| Crystal | Space group | Case | Theory | Remark | Result |
|---|---|---|---|---|---|
| K0.5Ag0.5NbO3/AgTa0.25Sb0.75O3 on LaInO3(001) | - | - | an ML model of a dielectric-dependent hybrid with spin–orbit coupling | this method failed a lab check | electron barrier from K0.5Ag0.5NbO3 into AgTa0.25Sb0.75O3 -0.58 eV |
| Ni(001) on WSi2(101) (molybdenum disilicide structure) | - | - | ML-r2SCAN+rVV10 | this method failed a lab check | interfacial work of separation 4.51 J/m² |
| Co in hcp Co at 400 K | - | - | ML-r2SCAN | - | ΔG_seg (bulk → GB) -0.11 eV |
| In0.75Al0.25As0.3125P0.125Sb0.5625/In0.125Al0.8125Ga0.0625Sb on MgSe0.1875Te0.8125(110) | - | - | ML-HSE06 with spin–orbit coupling | this method failed a lab check | electron barrier from In0.75Al0.25As0.3125P0.125Sb0.5625 into In0.125Al0.8125Ga0.0625Sb 1.00 eV |
| monoclinic SrLaAgS3 | Cm, No. 8 | - | ML-G0W0 with spin-orbit coupling | - | predicted band gap E_g 2.62 eV |
| Ba6NiP7Pd2 | P4/nmm | - | ML-r2SCAN+rVV10 | - | unscreened plasma frequency 2.19 eV |
| F-43m SiGe(110) on P42/mnm ZnF2(110) | - | - | ML-r2SCAN+rVV10 with HSE06 band edges | - | hole barrier from SiGe into ZnF2 4.97 eV |
| Sr6ScCoPd | Immm | - | ML-r2SCAN | - | formation energy per atom -0.04 eV/atom |
| LiCoO2(10-14) (R-3m) contacted by Pb(111) (Fm-3m) | - | - | ML-r2SCAN+rVV10 with HSE06 band edges | this method failed a lab check | n-type Schottky barrier height 1.76 eV |
| crystalline Mo3Be in contact with Al2O3 | - | - | ML-r2SCAN | a learned potential made the glass | unrelaxed work of separation 2.28 J/m² |
| non-crystalline SiTaON (21.9 at.% Si, 13.4 at.% Ta, 39.5 at.% O and 25.2 at.% N) | - | - | ML-HSE06 | a learned potential made the glass | predicted band gap E_g including band-tail states 3.23 eV |
| InAs(001)/MoPt2Si3 interface | - | - | ML-r2SCAN with HSE06 band edges | this method failed a lab check | n-type Schottky barrier height -0.35 eV |
| β-AlGa0.5In0.5O3–β-AlGaO3 heterointerface, coherently strained to (001)-oriented β-Al0.75Ga1.25O3 | - | - | an ML model of a dielectric-dependent hybrid with spin–orbit coupling | this method failed a lab check | hole barrier from β-AlIn0.5Ga0.5O3 into β-AlGaO3 0.27 eV |
| non-crystalline Te-Ag-Se (36 at.% Ag and 10 at.% Se, balance Te) | - | - | ML-r2SCAN with HSE06's shift | a learned potential made the glass; this method failed a lab check | predicted Tauc band gap 0.48 eV |
| amorphous As64Sr24Y12 oxynitride with 12% N | - | - | ML-r2SCAN | a learned potential made the glass | predicted band gap E_g including band-tail states 3.08 eV |
| Ba2CaWO6 | I4/m | F on O's site, in the growth that favours it most | ML-r2SCAN with HSE06 band edges | further charges may be stable | defect formation enthalpy with the Fermi energy at midgap -0.77 eV |
| monoclinic V2As3 | C2/m, No. 12 | - | ML-HSE06 | - | predicted band gap E_g 0.00 eV |
| monoclinic SrTi2F10 | C2/c, No. 15 | - | ML-HSE06 | - | predicted band gap E_g 6.30 eV |
| Hf(0001)–Ni2Si(210) interface | - | - | ML-r2SCAN+rVV10 | this method failed a lab check | interfacial work of separation 4.39 J/m² |
| monoclinic Cd2Ge2AsP3 | C2, No. 5 | - | ML-r2SCAN | - | isotopically pure average lattice thermal conductivity at room temperature (r2SCAN, BTE) 10.9 W m-1 K-1 |
| Rh(100)/MoS2 monolayer contact | - | - | ML-r2SCAN+rVV10 with HSE06 band edges | this method failed a lab check | n-type Schottky barrier height 0.89 eV |
| ScMoB2 | Pmc21 | - | ML-r2SCAN, quasi-harmonic to first order | - | r2SCAN-calculated average linear thermal expansivity at room temperature 6.0 ×10⁻⁶ K⁻¹ |
| Te(10-10) (P3_121)/AlAs(110) (F-43m) interface | - | - | ML-r2SCAN+rVV10 | this method failed a lab check | interfacial work of separation 0.50 J/m² |
| orthorhombic Fe4Co3Ir4Pd5 | Immm, No. 71 | (031) slab | ML-r2SCAN | - | vacuum work function 4.83 eV |
| La0.5Bi0.5ScO3/LaScO3 on SrTiO3(001) | - | - | an ML model of a dielectric-dependent hybrid with spin–orbit coupling | this method failed a lab check | electron barrier from La0.5Bi0.5ScO3 into LaScO3 1.59 eV |
| tetragonal Gd4Cr4SiO20 | I4_1/amd, No. 141 | - | ML-r2SCAN | - | static dielectric constant 10.5 |
| NiNb2O6 | P42/mnm | (110) surface, from the bulk band edges | ML-r2SCAN+U | - | VBM depth below vacuum 7.73 eV |
| Co impurity in Pt at T = 550 K | - | - | ML-r2SCAN | - | ΔG_seg (bulk → GB) 0.04 eV |
| cubic PbS | Fm-3m, No. 225 | interstitial H atom | an ML model of the study of a defect (r2SCAN+rVV10, against HSE06's band edges) | further charges may be stable | defect formation energy for a midgap Fermi level, minimized over the allowed atomic chemical potentials 1.58 eV |
| Ta2O5(111) (C2/c) with a GaP(110) (F-43m) overlayer | - | - | ML-r2SCAN+rVV10 with HSE06 band edges | - | hole barrier from GaP into Ta2O5 2.88 eV |
| YLu0.25Ga0.75O3–Pb0.5Ca0.5ZrO3 heterointerface, coherently strained to (001)-oriented SrTiO3 | - | - | an ML model of a dielectric-dependent hybrid with spin–orbit coupling | this method failed a lab check | electron barrier from YGa0.75Lu0.25O3 into Ca0.5Pb0.5ZrO3 -0.85 eV |
| orthorhombic Ba3AlO3NH2 | Fmm2, No. 42 | (100) slab | ML-r2SCAN | - | VBM depth below vacuum 2.99 eV |